Q: What does ML-r2SCAN with HSE06 band edges give for the In_Al defect in cubic In₃AlP₄ [P4̄3m, no. 215] (in the growth regime where the defect forms most readily) (remark: further charges may be stable)?
A: The formation energy (EF = Eg/2) is -0.05 eV.

Q: What does an ML model of the study of a defect (r2SCAN, against HSE06's band edges, with one trapped carrier's self-interaction removed) give for the As_Se defect in rhombohedral ZnAlPSe [R3m, no. 160] (remark: further charges may be stable)?
A: The defect formation energy E_f (EF at midgap, most favorable chemical potentials) is 0.20 eV.